Pt3Sn(111) on LaScO3(100) (orthorhombic perovskite structure) | ML-r2SCAN+rVV10 (remark: this method failed a lab check) | interfacial work of separation 1.28 J m⁻²
Si0.54La0.27Sc0.19O1.77 glass | ML-HSE06 (remark: a learned potential made the glass) | estimated E_gap (incl. tail states) 5.76 eV
Ti4C3N [R-3m], (0001) surface | an ML model of the study of adsorption in HSE06 (starting from r2SCAN's structures) | energy of adsorption of OH from the Heyd–Scuseria–Ernzerhof (HSE06) functional -1.74 eV
Ga8Te75Zr17 glass | ML-r2SCAN (remark: a learned potential made the glass) | ε_s 25.1
amorphous As17S38Sb45 | ML-r2SCAN with HSE06's shift (remark: a learned potential made the glass; this method failed a lab check) | estimated Tauc band gap 0.88 eV
orthorhombic ZnCrVO4 (zinc chromium vanadium oxide) [Imma, No. 74], Zn_Cr + Cr_Zn antisite pair, charge: 0 | ML-r2SCAN+U | formation energy of a pair of neighbouring anti-site defects 0.86 eV
orthorhombic Ta2Hg3S8 (tantalum mercury sulfide) [Pbam, No. 55], Hg antisite on the Ta site (HgTa) | ML-HSE06 (remark: further charges may be stable) | acceptor ionization energy (0/−) 0.80 eV
Si0.56Sr0.34Mg0.1OxNy glass (N/(N+O) = 0.1) | an ML model of a learned potential | mass density (ρ) 3.30 g/cm^3
S35Se19Si18Te28 glass | an ML model of a learned potential | mass density (ρ) 3.43 g/cm^3
orthorhombic TlCuPoTe3 [P212121, No. 19] | ML-r2SCAN | clamped-ion permittivity ε_∞ computed with the r2SCAN functional 22.9
interface of In0.25Ga0.75As0.1875Sb0.8125 with Al0.9375Ga0.0625As0.25Sb0.75, strained to InP (001) | ML-HSE06 + spin-orbit coupling (remark: this method failed a lab check) | valence band offset of In0.25Ga0.75As0.1875Sb0.8125 with respect to Al0.9375Ga0.0625As0.25Sb0.75 0.57 eV
monolayer ZrNCl/Ir(111) | ML-r2SCAN+rVV10 with HSE06 band edges (remark: this method failed a lab check) | electron barrier height 0.53 eV
cubic AlP(110) with a monoclinic CuAl(11-2) overlayer | ML-r2SCAN+rVV10 with HSE06 band edges (remark: this method failed a lab check) | electron barrier height 0.73 eV
V3Si on BAs(001) | ML-r2SCAN | interface energy 1.22 J m⁻²
orthorhombic ReRuOsB6 (rhenium ruthenium osmium boride) [Amm2, No. 38] | ML-r2SCAN | ΔH_f -0.33 eV atom⁻¹
rhombohedral Lu3Bi(BO3)4 [R3, No. 146], neutral vacancy on the O sublattice (VO), O-rich regime | ML-B3LYP | defect formation energy 6.00 eV